Estimated by a model fitted to DFT

HfO2 (P21/c), Au interstitial [+2], monoclinic / surrogate HSE06 / migration barrier: 3.19 eV
α-quartz SiO2, aluminum replacing a silicon atom next to a hydrogen interstitial / surrogate HSE06 / binding energy for all-neutral constituents: 5.93 eV
4H-SiC, single Cl atom replacing C adjacent to Nb substituting for Si / ML-predicted HSE06 (remark: shallow levels aren't counted) / +1/0 level, VBM-referenced: 2.48 eV
corundum (Al2O3), B on Al's site next to Be on Al's site / ML-estimated HSE06 (remark: shallow levels aren't counted) / +2/+1 thermodynamic level (from VBM): 0.6 eV
ZrO2, Si_Zr–V_Zr complex, q = -4, tetragonal / ML-r2SCAN / rate-limiting migration barrier: 3.37 eV
HfZrO4 (Pc), interstitial Ta diffusion, ordered ferroelectric, charge +5 / ML-r2SCAN / energy barrier for diffusion (excluding formation): 2.46 eV